Compound & Space group & Functional & Magnetisation [T] \\
\hline
CuNiO$_{2}$ & No. 141 & ML-r2SCAN+U+rVV10 & 0.000 \\